Surrogate-model predictions

At the ML-estimated hybrid DFT (HSE06) level, N on O's site next to interstitial Co in monoclinic ZrO2 (P21/c) (remark: shallow levels aren't counted) shows a double donor level (2+/+) above Ev of 1.79 eV.
According to surrogate hybrid DFT (HSE06), As on N's site next to Sc on Al's site in wurtzite AlN (P63mc) (remark: shallow levels aren't counted) has a triple donor level (3+/2+) above Ev of 0.55 eV.
According to estimated hybrid DFT (HSE06), the (Feᵢ–Cl_{C}) defect complex in 4H-silicon carbide (remark: shallow levels aren't counted) has an acceptor level (0/-) above Ev of 2.79 eV.
At the ML-hybrid DFT (HSE06) level, the (Zr_{Hf}–Br_{O}) defect complex in ferroelectric orthorhombic hafnia (remark: shallow levels aren't counted) shows a transition level (+/-) above Ev of 5.14 eV.